Crystal, Space group, Case, Theory, Remark, Result
CaBi₂/AlGaN₂ (0001̄) Schottky contact, -, -, ML-r²SCAN with HSE06 band edges, this method failed a lab check, electron barrier 2.01 eV
YMg₃N₃(0001) slab, "R3m, #160", from the bulk band edges, ML-HSE, -, ionization potential 3.55 eV